A fitted model's guesses for possibly hypothetical materials

ML-r2SCAN+rVV10 with HSE06 band edges run on SiO2(0001) (quartz type) with a TiAl(101) overlayer finished: Schottky barrier Φn = 2.26 eV
ML-r2SCAN run on SrCa4InAl5 [P-6m2, hexagonal] finished: free-carrier plasma frequency = 2.97 eV